Machine-learning estimates, not calculations

estimated r2SCAN+rVV10 predicts that V3Sn(100) deposited on NbSb2(001) has an ideal work of separation (W_sep) of 3.29 J/m².

estimated r2SCAN+rVV10 gives Li(110)/Ni2B(101) (CuAl2 structure) (remark: this method has passed no lab check, and failed one on pairs that react) a separation work of 2.72 J/m².

estimated r2SCAN+rVV10 gives PdCu3(111) deposited on W2C(010) an ideal work of separation (W_sep) of 4.09 J/m².

estimated r2SCAN+rVV10 gives Cr2AlC(0001) deposited on Cs2PbCl6(110) (remark: this method failed a lab check: work of separation) an ideal work of separation (W_sep) of 1.92 J/m².

estimated r2SCAN+rVV10 predicts that Y3Ge5(001) deposited on Sn(100) has an ideal work of separation (W_sep) of 1.08 J/m².

estimated r2SCAN+rVV10 gives TiAl(101)/YB6(111) (calcium hexaboride structure) (remark: this method has passed no lab check, and failed one on pairs that react) a separation work of 3.08 J/m².

estimated r2SCAN+rVV10 gives Fm-3m Ir(100) on Fd-3m NdPt2(110) an ideal work of separation (W_sep) of 4.25 J/m².

estimated r2SCAN+rVV10 gives Sc(0001) on LiAlO2(100) (γ-LiAlO2 structure) (remark: this method failed a lab check: a work of adhesion's change between two substrates) a separation work of 1.04 J/m².

estimated r2SCAN+rVV10 gives Fe(110) deposited on RuAl2(001) (remark: this method failed a lab check: work of separation) an ideal work of separation (W_sep) of 4.16 J/m².

estimated r2SCAN+rVV10 predicts that Fm-3m Ag(111) on Fm-3m SrF2(110) (remark: this method failed a lab check: work of separation) has an ideal work of separation (W_sep) of 0.41 J/m².

estimated r2SCAN+rVV10 gives I-42d CdSnP2(110) on F-43m ZnSe(110) an ideal work of separation (W_sep) of 1.29 J/m².

estimated r2SCAN+rVV10 gives Mo3Ga(110) deposited on Zn(0001) an ideal work of separation (W_sep) of 3.89 J/m².

estimated r2SCAN+rVV10 predicts that TiAl(101)/AlPO4(10−12) (berlinite structure) (remark: this method failed a lab check: a work of adhesion's change between two substrates) has a separation work of 1.16 J/m².

estimated r2SCAN+rVV10 predicts that I4/m Zr5Te4(100) on R-3c LaAlO3(11-20) (remark: this method failed a lab check: work of separation) has an ideal work of separation (W_sep) of 0.7 J/m².

estimated r2SCAN+rVV10 gives cubic SrZrO3(100) deposited on Cu2ZnSnSe4(100) an ideal work of separation (W_sep) of 0.46 J/m².

estimated r2SCAN+rVV10 gives Ba2Nb5O9(001) deposited on KNdS2(0001) (remark: this method failed a lab check: work of separation) an ideal work of separation (W_sep) of 0.58 J/m².